Machine-learning estimates (not calculations).

At the ML-r2SCAN+rVV10 level, non-crystalline ZnTiSiS (atomic ratio Zn:Ti:Si:S = 10:10:11:69) (remark: a learned potential made the glass) shows a formation energy relative to the pure elements of -0.73 eV per atom.